ThPbSe4(10-1) slab (P21/c) | ML-r²SCAN+rVV10 | ionization potential 5.22 eV
Cu3CdO4(021) slab (Cmmm) | ML-r2SCAN | ionization potential 4.91 eV
HgAl2Se2Te2(100) slab (C2) | ML-r2SCAN | ionization potential 5.68 eV
TeS2 (P21/c), (100) surface | ML-r²SCAN+U | ionization potential 5.77 eV
RbCuO2(011) slab (Cmcm) | ML-r²SCAN+U | ionization potential 4.25 eV
Ca14Nb2Si4O9 (C2/m), (110) surface | ML-r2SCAN | ionization potential 2.34 eV
As2P2WO13(-112) slab (P-1) | ML-r2SCAN | ionization potential 8.56 eV
K2Sm2IrO7 (Ama2), (211) surface | ML-r2SCAN (remark: 4f levels left out) | ionization potential 4.34 eV
Al3SbP2 (Cmc21), (110) surface | ML-r²SCAN+rVV10 | ionization potential 5.67 eV
Zn3Se2(101) slab (P42/nmc) | ML-r2SCAN | ionization potential 4.99 eV
MnSnCl6(01-12) slab (R-3) | ML-r²SCAN+rVV10 | ionization potential 7.33 eV
Cs3Y2I9(10-11) slab (R-3c) | ML-r2SCAN | ionization potential 6.15 eV
CsBr2(103) slab (I4/mmm) | ML-r²SCAN+rVV10 | ionization potential 6.27 eV
ScPS3(001) slab (P21/m) | ML-r²SCAN+D4 | ionization potential 6.24 eV
CsLi4MgH7(21-30) slab (P63mc) | ML-r2SCAN | ionization potential 4.56 eV
TiV3CrNi3O16 (R3m), (0001) surface | ML-r2SCAN | ionization potential 7.72 eV
MgZnTe2(11-20) slab (R3m) | ML-r²SCAN+rVV10 | ionization potential 5.72 eV
Ca8As2Te5 (Cmc21), (130) surface | ML-r2SCAN | ionization potential 4.15 eV
Al2Te5Pb4S2(02-21) slab (R3) | ML-r²SCAN+rVV10 | ionization potential 5.24 eV
HfCaF6(010) slab (P2/c) | ML-r2SCAN | ionization potential 9.68 eV
BeAlMoO4 (Pnma), (211) surface | ML-r²SCAN+U+rVV10 | ionization potential 5.13 eV
Ca2SiO4 (R-3), (11-20) surface | ML-r²SCAN+rVV10 | ionization potential 4.65 eV
Ba2MgSe3(010) slab (Pnma) | ML-r²SCAN+rVV10 | ionization potential 3.98 eV
YTi2InSe5(1-10) slab (P-1) | ML-r2SCAN | ionization potential 4.54 eV